Neither calculated nor measured, every value below is a machine-learned model's estimate of what the named method would find. Some random noise has been added.

For an interface holding an amount of H equivalent to 1.40 ML between Na(110) and Si-ended CoSi(111) (FeSi structure) (remark: not checked against measurements), we find the surrogate r2SCAN relaxed film-substrate work of separation to be 1.2 J/m2.
We report the surrogate r2SCAN interfacial work of separation for the Bi(0001)/Pd2Si(0001) (Fe2P structure) junction incorporating Cl at a dose of 1.2e15 cm^-2 (remark: not checked against measurements) as about 0.7 J/m².
With the surrogate r2SCAN functional, the impurity-modified work of separation for Sn(100) bonded to CeO2(111) (fluorite structure) with 3.5 atoms/nm² of Cr in between (remark: not checked against measurements) works out to 1.1 J/m².
The surrogate r2SCAN functional places the relaxed work of separation for the K(110)/anti-CdI2-type Ta2C(01-11) interface with 13.1 atoms of H per square nanometre (remark: not checked against measurements) at about 1.2 J/m2.
Property: relaxed separation work (lower of the values for leaving the impurity on the film or on the substrate); system: the Al3Sc(111)/C49-type TiSi2(001) junction incorporating 9.1 atoms/nm² of Cl (remark: this method has passed no lab check, and failed one on pairs that react); surrogate r2SCAN+rVV10 value: 0.5 J/m².
As for La2SiO5(100) (X1 oxyorthosilicate structure) coated with Pb(111), with 7.6 atoms/nm² of B at the boundary (remark: this method failed a lab check: a work of adhesion's change between two substrates), the relaxed work of separation (impurity left on the energetically preferred surface) with surrogate r2SCAN+rVV10 comes out at 1.3 J/m2.
Property: relaxed separation work (lower of the values for leaving the impurity on the film or on the substrate); system: the interface between NiAl(110) and Al-ended Ti2AlC(0001) (211 MAX structure) containing 3.4 atoms of Cr per square nanometre (remark: not checked against measurements); surrogate r2SCAN value: 2.9 J/m2.
For the work of separation (relaxed, with the impurity staying on whichever surface gives the lower energy) of the In(101)/HfO2(100) (polar orthorhombic hafnia structure) stack with C at an areal density of 2.6 nm^-2 between the layers (remark: not checked against measurements), surrogate r2SCAN yields about 0.3 J/m2.
For the work of separation of the Au(001)-on-scheelite-type HfGeO4(001) interface carrying 1.23 ML of Si (remark: not checked against measurements), surrogate r2SCAN yields 0.9 J/m².
Method: surrogate r2SCAN+rVV10; property: relaxed film-substrate work of separation; structure: a film of In(101) on TaN-ended Ta2N(-12-11) (ε-Fe2N structure) with C at a dose of 1.2e15 cm^-2 at the interface (remark: this method has passed no lab check, and failed one on pairs that react); value: 0.9 J/m².
When a film of Pd(111) on tetragonal zirconia-type ZrO2(101) with a sheet density of 4.4e14 C atoms per cm² at the interface (remark: not checked against measurements) is treated with surrogate r2SCAN, the film-substrate work of separation (including relaxation, with the impurity remaining on the surface where it is more stable) is 0.91 J/m2.
The short answer is that the surrogate r2SCAN separation energy per unit area (after relaxation, impurity kept on the side that minimizes the energy) for a film of TiAl(101) on orthorhombic perovskite-type CaZrO3(001) with a sheet density of 8.7e14 F atoms per cm² at the interface (remark: not checked against measurements) is 1.0 J/m2.
